ML estimates for known or invented materials

ML-r2SCAN meta-GGA run on Zr (zirconium) (P63/mmc), dilute solid solution of bismuth finished: ΔH_sol (elemental solute reference) = -0.9 eV
ML-r2SCAN meta-GGA run on SrCaLa2Co (P4/mmm), neutral Co vacancy, Co-rich finished: ΔE_f = 0.5 eV
an ML model of the study of a defect (r2SCAN, against HSE06's band edges) run on Al2Ag2Se3S (C2), point defect O_S (remark: further charges may be stable) finished: formation energy of the defect with the Fermi level at mid-gap, under growth conditions that favour it = 1.5 eV
ML-r2SCAN meta-GGA run on Ba2CaGe6O6N6 (R-3), neutral N vacancy, N-rich finished: ΔE_f = 3.0 eV
ML-HSE06 with spin–orbit coupling run on InAs/Al0.4375Ga0.5625As0.0625Sb0.9375 on GaSb(001) (remark: this method failed a lab check) finished: electron barrier from InAs into Al0.4375Ga0.5625As0.0625Sb0.9375 = 1.2 eV
ML-r2SCAN meta-GGA run on amorphous Mo0.53N0.29W0.18 (remark: a learned potential made the glass; the modulus is about 15% above a fully relaxed glass's) finished: Young's modulus E = 219 GPa
ML-HSE06 with spin–orbit coupling run on Ga0.6875In0.3125As/Al0.875In0.125P on a (001) GaAs substrate (remark: this method failed a lab check) finished: hole barrier from In0.3125Ga0.6875As into In0.125Al0.875P = 1.0 eV
ML-r2SCAN meta-GGA run on RuFeVSi(001) (I-4m2) finished: specific surface energy = 2.6 J m⁻²